To the reader: each result here is what a machine-learned model estimates the named functional would give, not a calculation or measurement. Some random noise has been added.

For the pair binding energy (neutral charge states, negative if unbound) of SiGe with interstitial Nb sitting right next to F at a site normally held by Ge, ML-predicted HSE06 yields 2.5 eV.
We consider the 1NN complex of substitutional Ru on the Sn site with the Cl_i defect in rutile SnO2, for which the ML-predicted HSE06 binding energy (separated minus paired, all defects neutral) is about 1.15 eV.
The entry for Zr5Ge3 on SiGe(110) with substitutional Te on the Si site at the interface (remark: an idealized interface) records the ML-predicted r2SCAN segregation energy (dopant energy at the best interface site minus that inside the semiconductor) as -2.93 eV.
For the dopant segregation energy (positive if the dopant prefers the semiconductor interior to every interface site) for interstitial Al placed at the TaAl3 (relaxed from COD 4312726)-on-Si(001) interface (remark: an idealized interface), the ML-predicted r2SCAN value is -0.9 eV.
Next is a pair of adjacent defects in germanium comprising Cl on the Ge sublattice and one Cu atom in place of a host Ge atom, where ML-predicted HSE06 puts the neutral-pair binding energy at 1.6 eV.
For fluorite CaF2 with Si substituting for F sitting right next to a single vanadium atom replacing Ca (remark: all defects neutral), the ML-predicted HSE06 defect-pair binding energy is 4.71 eV.
The value we adopt for the ML-predicted r2SCAN segregation energy (energy change on moving the dopant from inside the semiconductor to its most stable interface site) of the Zn-on-Ge substitution placed at the Y (hcp)-on-Ge(001) interface (remark: an idealized interface) is about -1.3 eV.
Property: segregation energy (energy change on moving the dopant from inside the semiconductor to its most stable interface site); system: one Na atom in an interstitial position where Pb (fcc) meets Si(110) (remark: an idealized interface); ML-predicted r2SCAN value: -1.4 eV.
For a defect pair in germanium with an extra Ni atom between lattice sites next to substitutional O, the neutral complex binding energy expected from ML-predicted HSE06 is 1.57 eV.
